Estimates for ideal, clean interfaces

Hf(0001) on LaInO3(001) (orthorhombic perovskite structure)
functional: surrogate r²SCAN+rVV10
remark: this method failed a lab check: a work of adhesion's change between two substrates
work of separation: 3.9 J/m²

RbAu(110) deposited on SnO₂(100)
functional: surrogate r²SCAN+rVV10
work of separation: 0.8 J/m²